compound  space group  method  remark  result
C4H12N2O6As2  P21/c, No. 14  ML-HSE06  -  predicted Eg 6.30 eV
a-Si-Nb-O (cation ratio Si:Nb = 51:49)  -  ML-r²SCAN  a learned potential made the glass  εs 9.4
Hf2P2C  R-3m, No. 166  ML-r²SCAN  -  G 54 GPa
AgB3O5  Pna21  ML-r²SCAN  -  effective mass of holes 9.3 m_e
amorphous SiO2/HfO2 with an oxide layer of 50% Ge and 50% Eu  -  ML-r²SCAN  a learned potential made the glass; this method failed a lab check; the HfO2 is largely crystalline  change in threshold voltage -0.262 V
Tb6ThSe8  Cmcm  ML-r²SCAN  -  E_form -2.07 eV per atom
junction between In0.75Al0.1875Ga0.0625As and AlGaP (Al fraction 0.5), (001) orientation, at the in-plane lattice constant of In0.3125Al0.6875Sb  -  ML-HSE06 + SOC  this method failed a lab check  conduction band discontinuity ΔEc (positive if higher in Al0.5Ga0.5P) 0.17 eV
AuIn2/CdTe(110) metal-semiconductor junction  -  ML-r²SCAN  -  interfacial energy γ 0.52 J/m^2